Machine-learning estimates, not calculations

crystal  space group  system  functional  remark  result
tetragonal tin monoxide  -  Br interstitial migration, q=+1  estimated DFT (r2SCAN)  -  migration barrier 0.77 eV
zincblende zinc sulfide  -  La interstitial migration, q=+3  ML-predicted hybrid DFT (HSE06)  -  migration barrier 1.36 eV
GaAs  F-43m  Cu migration by the vacancy mechanism, zinc-blende, on Ga's site, paired with a vacancy of Ga, charge -5  ML-predicted DFT (r2SCAN)  -  migration barrier 1.82 eV
bixbyite indium oxide  -  Fe_In-Ca_In pair  ML-estimated hybrid DFT (HSE06)  shallow levels aren't counted  (+2/+1) charge transition level above the VBM 0.09 eV